crystal & symmetry & system & theory & remark & result \\
\hline
O$_{4}$Pa$_{2}$Te & #166 & Te$_{\mathrm{i}}$ diffusion, ion charge: 2, path: the easiest & ML-HSE06 on a learned potential's paths & - & migration barrier E$_{m}$ 0.5 eV \\
glassy 67SiO$_{2}$-20GeO$_{2}$-13MgO (mol%) & - & - & ML-r²SCAN & a learned potential made the glass & formation energy per atom (ΔE$_{f}$) -2.8 eV per atom \\
B$_{10}$Br$_{2}$F$_{4}$H$_{10}$N$_{2}$O$_{2}$U & #12 & - & ML-r²SCAN+rVV10 & - & hole effective mass 20 m0 \\
Rh(111)/SrF$_{2}$(110) interface & - & - & ML-r²SCAN+rVV10 with HSE06 band edges & - & electron Schottky barrier 4.4 eV \\
Yb$_{2}$(C$_{2}$O$_{4}$)(HAsO$_{3}$)$_{2}$·4H$_{2}$O & #2 & - & ML-r²SCAN & - & electron band mass 48 m0 \\
PtS$_{2}$ monolayer/IrO$_{2}$(110) interface & - & - & ML-r²SCAN+rVV10 & - & unrelaxed work of separation W$_{sep}$ 0.5 J m-2 \\
YRh on Ge(111) & - & - & ML-r²SCAN & - & interface energy per unit area -0.3 J m-2 \\
B$_{2}$In & #227 & - & ML-r²SCAN & - & bulk modulus B 140 GPa \\
Ta$_{3}$Au contact on InP(001) & - & - & ML-r²SCAN with HSE06 band edges & this method failed a lab check & electron Schottky barrier 0.4 eV \\
WB contact on β-Ga$_{2}$O$_{3}$($\bar{2}$01) & - & - & ML-r²SCAN with HSE06 band edges & this method failed a lab check & electron Schottky barrier 0.2 eV \\
Hf$_{2}$Ta$_{4}$Ti$_{9}$Zn$_{9}$ & #139 & - & ML-r²SCAN & - & free-carrier plasma frequency 2.4 eV \\
Ag$_{4}$B$_{2}$GaInO$_{4}$S$_{4}$ & #1 & - & ML-r²SCAN & without LO-TO splitting & highest optical phonon frequency at Γ 1303 cm-1 \\
amorphous Sn39Te53In8 & - & - & ML-r²SCAN+rVV10 & a learned potential made the glass & elastic modulus 26 GPa \\
fresnoite-type barium titanium germanate & #100 & - & ML-r²SCAN+U & without LO-TO splitting & highest optical phonon frequency at Γ 907 cm-1 \\
GdPd$_{5}$ & #65 & - & ML-r²SCAN & - & intrinsic resistivity at 300 K 14 uOhm cm \\
tetragonal AgInTe$_{2}$(001) on a tetragonal Ba$_{2}$SnO$_{4}$(001) substrate & - & - & ML-r²SCAN+rVV10 & this method failed a lab check & separation work 0.4 J m-2 \\
InAlAs (50% In)/AlGaAs (50% Al) heterojunction, pseudomorphic on GaAs(001) & - & - & ML-HSE06+SOC & this method failed a lab check & valence band step from Al$_{0.5}$Ga$_{0.5}$As to In$_{0.5}$Al$_{0.5}$As 0.2 eV \\
glassy As$_{62}$Te$_{38}$ & - & - & ML-r²SCAN with HSE06's shift & a learned potential made the glass; this method failed a lab check & predicted Tauc optical gap 0.7 eV \\
Ti2Ta3Re3N12 & P-62m & - & ML-r²SCAN & - & formation energy -0.9 eV per atom \\
a-Ta$_{0.7}$Ca$_{0.3}$O$_{2.05}$/4H-SiC & - & - & ML-r²SCAN with hybrid band edges & a learned potential made the glass; this method failed a lab check & conduction band step from 4H-SiC to Ta$_{0.7}$Ca$_{0.3}$O$_{2.05}$ 0.3 eV \\
manganese bismuthide & #123 & single Mn ↔ Bi site swap, charge: 0 & ML-r²SCAN & - & defect formation energy E$_{form}$ of a closely spaced antisite pair 2.3 eV \\
Ca$_{3}$LaSc & #63 & - & ML-r²SCAN & - & bulk modulus B 22 GPa \\
La$_{3}$PSc$_{3}$Se$_{6}$ & #164 & - & ML-r²SCAN+rVV10 & - & predicted VBM–CBM gap 0.0 eV \\
glassy As$_{15}$Se$_{85}$ & - & - & ML-r²SCAN+D3 & a learned potential made the glass & formation energy per atom (ΔE$_{f}$) 0.1 eV per atom \\